A machine-learned model estimated all of the following values to approximate the stated functional; they are not calculations or measurements. Some random noise has been added.

This section concerns chlorine on the carbon site neighboring a platinum interstitial defect in 3C-carborundum, whose binding energy (> 0 is attractive) for neutral defects in ML-estimated HSE06 is 2.09 eV.
The ML-estimated r2SCAN number for the segregation energy (minimum dopant energy over interface sites minus its energy within the semiconductor) of an interstitial Hf atom at an interface site in the Re/SiGe(110) stack (remark: an idealized interface) is about -3.24 eV.
Next is a pair made of a Cr substitutional on Ti and a Pd substitutional on Ti in rutile (titanium(IV) oxide), where ML-estimated HSE06 puts the binding energy (positive if they attract) (between neutral defects) at 1.00 eV.
If ML-estimated r2SCAN+rVV10 is used for Fe(110) bonded to Pt-terminated PtCoO2(0001) with 1.5e15 atoms/cm² of C in between (remark: this method has passed no lab check, and failed one on pairs that react), the resulting work of separation (relaxed separated slabs minus the joined interface, per unit area, with the impurity on its preferred side) is 4.28 J/m^2.
Checked the ML-estimated HSE06 pairing energy (> 0 is attractive) for neutral pair from neutral constituents for Te on Si's site next to interstitial Ag in diamond cubic Si (Fd-3m) and got 0.6 eV.
Our ML-estimated HSE06 estimate of the binding energy (positive if they attract) (between neutral defects) for the Ag–Br complex (Agᵢ–Br_Si) in zinc-blende SiGe (No. 216, ordered arrangement of the alloy atoms) is 2.05 eV.
According to ML-estimated r2SCAN, the film-substrate work of separation (including relaxation, with the impurity remaining on the surface where it is more stable) for Ce(111)/MoB(110) with an amount of B equivalent to 0.38 ML between film and substrate (remark: not checked against measurements) equals 3.62 J/m^2.
When B on Ge's site next to Mn on Si's site in zinc-blende SiGe (F-43m, an ordered alloy) is treated with ML-estimated HSE06, the binding energy (positive if they attract) (between neutral defects) is about 0.2 eV.
For Cu(001) on Ta3N5(110) with S at a dose of 6.2e14 cm^-2 trapped beneath the film (remark: this method failed its lab check), we find the ML-estimated r2SCAN+rVV10 relaxed work of separation to be 0.6 J/m^2.
System: a Fe–F defect pair (Fe(Ge)–F(i)) in α-germanium; functional: ML-estimated HSE06; binding energy (positive if they attract) (between neutral defects): about 1.5 eV.
Q: What is the ML-estimated r2SCAN interfacial work of separation (both surfaces relaxed, impurity retained by the one that binds it more strongly) for Sn(100)/Ti-terminated Ti2GaC(0001) with 13.3 S atoms per square nanometre between film and substrate (remark: not checked against measurements)? A: 0.31 J/m^2.
Method: ML-estimated HSE06; property: binding energy (positive if they attract) (between neutral defects); structure: the Pd(i)–Li(Ga) center in wurtzite GaN; value: 4.5 eV.
The work of separation (relaxed, with the impurity staying on whichever surface gives the lower energy) obtained with ML-estimated r2SCAN for the NiAl(110)/NiSi(111) interface after the addition of F at 0.11 monolayer coverage (remark: not checked against measurements) is 1.97 J/m^2.
In this work, the binding energy (positive if they attract) (between neutral defects) for the F–Ca complex (F$_{\mathrm{O}}$–Ca$_{\mathrm{Al}}$) in θ-alumina (C2/m) at the ML-estimated HSE06 level is 5.3 eV.
